Approximate values from a learned model for possibly hypothetical materials (not calculations)

When amorphous As19Ga8Se60Te13 is calculated with ML-HSE (remark: a learned potential made the glass), the estimated gap without tail states is 1.8 eV.

When amorphous Mg50Si46Sc4 oxynitride with 21% N is calculated with ML-HSE (remark: a learned potential made the glass), the estimated gap with tail states is 4.3 eV.

We ran ML-r2SCAN+D3 on a-Ge35Si8Sb12Se31S14 (at.%) (remark: a learned potential made the glass) and found that its estimated gap without tail states is 1.4 eV.

We ran ML-r²SCAN on amorphous La52Mg33Si15 oxide (remark: a learned potential made the glass) and found that its estimated gap with tail states is 4.0 eV.

We ran ML-HSE on a-(SiO2)0.52(MgO)0.48 (remark: a learned potential made the glass) and found that its estimated gap with tail states is 5.4 eV.

We ran ML-r2SCAN+D3 on a-Ga13Ge56As31 (at.%) (remark: a learned potential made the glass) and found that its estimated gap without tail states is 1.4 eV.

When a-Ge6Sb20Se57S17 (at.%) is calculated with ML-r2SCAN+D3 (remark: a learned potential made the glass), the estimated gap without tail states is 1.3 eV.

When amorphous Ge18Si12S57Te13 is calculated with ML-r2SCAN+D3 (remark: a learned potential made the glass), the estimated gap without tail states is 1.9 eV.

When a-Ga10Ge36S54 (at.%) is calculated with ML-HSE (remark: a learned potential made the glass), the estimated gap without tail states is 2.3 eV.

When amorphous Al72Ta18Si10 oxide is calculated with ML-HSE (remark: a learned potential made the glass), the estimated gap with tail states is 5.1 eV.

We ran ML-r²SCAN on amorphous Eu48Si26Al26 oxide (remark: a learned potential made the glass) and found that its estimated gap with tail states is 3.6 eV.

When a-(Al2O3)0.923(SrO)0.077 is calculated with ML-HSE (remark: a learned potential made the glass), the estimated gap with tail states is 5.2 eV.